ML-HSE06 with spin–orbit coupling predicts that In0.8125Al0.1875As0.5P0.5/In0.25Al0.75P on InAs0.5P0.5(001) (remark: this method failed a lab check) has an Ec(In₀.₂₅Al₀.₇₅P) - Ec(In₀.₈₁₂₅Al₀.₁₈₇₅As₀.₅P₀.₅) of 0.18 eV.
ML-DFT (r2SCAN) gives Mg₆₂Co₂₇Si₁₁ metallic glass (remark: a learned potential made the glass; the modulus is about 15% above a fully relaxed glass's) a Young modulus of 66 GPa.
ML-HSE06 with spin-orbit coupling gives Nd3CaO3 [C2/m] (remark: 4f levels left out) an estimated band gap Eg of 0.00 eV.
ML-DFT (r2SCAN) gives Li₂InBO₄ [I4̄] a r2SCAN-BTE orientationally averaged lattice thermal conductivity at 300 K in the isotopically pure limit of 11.3 W/m·K.
ML-r2SCAN+U and HSE06 gives Sr6Al5O15 [C2] an electronic part of the relative permittivity (εel) of 2.92.
ML-DFT (r2SCAN) predicts that Y₃MgCo₈ [R3m] has a plasma frequency of 2.99 eV.
ML-r2SCAN+rVV10 gives K3GdBr3Cl3 [R3] a B0 of 16.1 GPa.
ML-r2SCAN+rVV10 with HSE06 band edges gives NdSe(100) on top of NaTlO₂(101̄4) (remark: this method failed a lab check; 4f levels left out) an n-type Schottky barrier height of -0.66 eV.
ML-r2SCAN+rVV10 predicts that the interface between Sc(0001) and YF₃(111) (remark: this method failed a lab check) has a work of interfacial separation per unit area of 1.27 J/m².
ML-DFT (r2SCAN) gives the Ga₂AsSb(110)–BeAu interface an interface energy per unit area of 0.65 J/m².
ML-DFT (r2SCAN) gives LaBiO₂Se [Amm2] an εs of 42.4.
ML-DFT (r2SCAN) predicts that a BaSr₃Ca₉(010) slab [Cc] has a WF of 2.71 eV.
ML-DFT (r2SCAN) gives MnPt₅Sn [P4/mmm] an E_f of -0.45 eV atom⁻¹.
ML-DFT (r2SCAN) gives the AlAs(110)–Eu interface an interface energy per unit area of -2.12 J/m².
ML-HSE06 with spin–orbit coupling predicts that Zn0.5Cd0.5Se/In0.8125Al0.1875As on InAs0.25P0.75(001) (remark: this method failed a lab check) has an Ev(Zn₀.₅Cd₀.₅Se) - Ev(In₀.₈₁₂₅Al₀.₁₈₇₅As) of -0.76 eV.
ML-r2SCAN+rVV10 gives Al at infinite dilution in carbon (C) [P6₃/mmc] a heat of solution with respect to the pure elemental solute of 6.03 eV.